Approximate values: calculated results with some random noise added.

Modelling the sulfur–tin complex (S_O–Sn_Hf) in monoclinic HfO2 (remark: a level of S_O–Sn_Hf may be missing) with approximate HSE, one finds that the metastable E_CBM - E(−1/−2) is about 1.34 eV.
For a system consisting of the Sb-doped a-Ni0.50(Si,Ge)0.50/Si0.5Ge0.5 contact (sample 2, dopant on Ge site 4 in plane 3, next to 4 Si), the approximate r²SCAN (VASP, relaxed) ΔE_seg (bulk reference) is -0.8 eV.
Modelling the fluorine–phosphorus complex (F_S–P_S) in molybdenite (MoS2) (P63/mmc) with approximate HSE, one finds that the binding energy E_b for neutral pair from neutral constituents (isolated defects minus complex) is about 0.87 eV.
Approximate r²SCAN+rVV10 predicts the interfacial work of separation for P63/mmc Be(10-11) on I41/amd TaBO4(100) (remark: this method failed a lab check: work of separation) to be 0.6 J m-2.
The approximate HSE functional places the binding energy E_b for neutral pair from neutral constituents (isolated defects minus complex) for Be on B's site next to a vacancy of B in cubic BAs (F-43m) at about 0.57 eV.
At the approximate HSE level, the metastable E(−1/−2) - E_VBM for the tin–vacancy complex (Sn_Ga–V_Ga) in β-Ga2O3 (remark: Sn_Ga–v_Ga can rearrange into a lower defect) is 1.57 eV.
The approximate HSE value of the bulk-to-interface segregation energy ΔE_seg (In0.5Al0.5As bulk reference) for S replacing As or P at the interface of In0.5Al0.5As grown on InP(001) (1.43×10¹⁴ per cm²) is -0.08 eV.
For C in a void on the film side of the a-Ti0.50(Si,Ge)0.50/Si0.5Ge0.5 interface (sample 16, site 3, coordinated to 1 Ti and 4 Ge), we find the approximate HSE06 + spin-orbit coupling electron injection barrier shift to be about 0.11 eV.
The ΔE_c (top layer relative to the bottom layer) that approximate r²SCAN+rVV10 with HSE06 band edges assigns to 1L-palladium disulfide/1L-PtTeS is 1.20 eV.
If approximate HSE is used for the fluorine–oxygen complex (F_O–O_i) in monoclinic Ga2O3 (remark: the host may rearrange around F_O–O_i(+1); F_O–O_i(-1) has rearranged away from the named sites), the resulting E(+1/−1) - E_VBM is 1.64 eV.
